Estimates, from a fitted model

# ML-estimated thermal conductivity [W m⁻¹ K⁻¹]
Mo8.55Ta0.45Se11: 1.83
Cl3S4: 1.34
SrS3 (strontium trisulfide): 1.80
Ni9Se8 [Fm-3m]: 11.9
Mg2Si0.9Ge0.1: 4.71
NiO0.992S0.008: 24.9
CaH4SeO6: 1.37
Zn0.97Be0.03Te: 7.8